Surrogate-model predictions

ML-r2SCAN+rVV10 gives P63/mcm Y5Ge3(10-10) on Fd-3m ZrW2(110) a work of separation of 3.58 J/m².

ML-r2SCAN+rVV10 gives P42/mnm MoO2(100) on I4/mcm Mo5Si3(110) a work of separation of 2.71 J/m².

ML-r2SCAN+rVV10 gives tetragonal MoSi2(101) grown on orthorhombic IrSi(101) a work of separation of 4.61 J/m².

ML-r2SCAN+rVV10 predicts that cubic TiIr3(100) grown on cubic Ca(100) has a work of separation of 3.23 J/m².

ML-r2SCAN+rVV10 gives the Mo2C(110)/Ru(0001) interface (remark: this method has passed no lab check, and failed one on pairs that react) a work of separation of 4.56 J/m².

ML-r2SCAN+rVV10 predicts that cubic Cu3Au(111) grown on cubic Li(110) has a work of separation of 2.15 J/m².

ML-r2SCAN+rVV10 predicts that trigonal Co2AlSi2(11-20) grown on hexagonal Mg(0001) has a work of separation of 2.11 J/m².

ML-r2SCAN+rVV10 predicts that rhombohedral Y2C(10-14) grown on rhombohedral PrAlO3(10-14) (remark: this method failed a lab check: work of separation) has a work of separation of 1.5 J/m².

ML-r2SCAN+rVV10 gives cubic GaN(111)B grown on trigonal HfS2(0001) a work of separation of 0.58 J/m².

ML-r2SCAN+rVV10 predicts that orthorhombic BiInO3(010) grown on cubic Rb2Te(110) has a work of separation of 0.81 J/m².

ML-r2SCAN+rVV10 gives Pnma ZrGe(010) on R3m GeTe(11-20) (remark: this method failed a lab check: work of separation) a work of separation of 1.69 J/m².

ML-r2SCAN+rVV10 predicts that tetragonal CaZnF4(001) grown on rhombohedral Sr2NBr(0001) has a work of separation of 0.24 J/m².

ML-r2SCAN+rVV10 gives hexagonal PtSn(10-10) grown on hexagonal CdSe(11-20) (remark: this method failed a lab check: work of separation) a work of separation of 0.66 J/m².

ML-r2SCAN+rVV10 gives Pm-3m PrHg(111) on I41/amd YSi2(103) a work of separation of 1.98 J/m².

ML-r2SCAN+rVV10 predicts that the diamond-structured C(110)/Ce(111) interface (remark: this method failed its lab check) has a work of separation of 4.46 J/m².

ML-r2SCAN+rVV10 gives cubic Mo3Ga(110) grown on cubic SrHg(111) a work of separation of 2.43 J/m².